Crystal & Theory & Remark & Ec − EF at the interface [eV] \\
\hline
film of Gd5Si3 on AlGaAs2 (001) & ML-r2SCAN with HSE06 band edges & this method failed a lab check; 4f levels left out & 0.55 \\
film of MgIr2 on SiGe (110) & ML-r2SCAN with HSE06 band edges & this method failed a lab check & 0.74 \\
film of PdBi2 on 4H-SiC (0001) & ML-r2SCAN with HSE06 band edges & this method failed a lab check & 1.44 \\
VH2 on SiGe(110) & ML-r2SCAN with HSE06 band edges & this method failed a lab check & 0.56 \\
CaBi2 on GaN(000-1) & ML-r2SCAN with HSE06 band edges & this method failed a lab check & 0.82 \\
film of IrSn on InP (100) & ML-r2SCAN with HSE06 band edges & this method failed a lab check & 0.40 \\
film of Fe on InGaAs2 (001) & ML-r2SCAN with HSE06 band edges & this method failed a lab check & -0.05 \\
CuAl on AlGaAs2(110) & ML-r2SCAN with HSE06 band edges & this method failed a lab check & 0.89 \\
NiSb2 on diamond(001) & ML-r2SCAN with HSE06 band edges & this method failed a lab check & 4.44 \\
film of Pt2Si on AlGaN2 (0001) & ML-r2SCAN with HSE06 band edges & this method failed a lab check & 1.88 \\
film of Hf2Cu on GaN (000-1) & ML-r2SCAN with HSE06 band edges & this method failed a lab check & 0.23 \\
film of La4Rh3 on AlGaN2 (0001) & ML-r2SCAN with HSE06 band edges & this method failed a lab check & 0.92 \\